Predictions of a model fitted to DFT for possibly hypothetical materials:

Task: estimate the ML-r2SCAN meta-GGA result for SmRhSb (space group Pnma).
Answer: interband ε2 (1.25 eV) 15.0

Task: estimate the ML-r2SCAN meta-GGA result for AsFe7 (space group I4/mmm).
Answer: interband ε2 (1.5 eV) 27.6